Estimated by a model fitted to DFT

4H-CSi (P6₃mc, #186), complex of Ge incorporated on the C sublattice and the C self-interstitial by estimated HSE06 -> binding energy (positive if they attract) (between neutral defects) 0.38 eV